Estimates from a network trained on simulations for real and hypothetical materials (not first-principles results)

Calculations on the (110) surface of Mn2P4O13 in P21/c (from the bulk band edges) with ML-r2SCAN+U yield a valence band maximum below the vacuum level of 8.3 eV.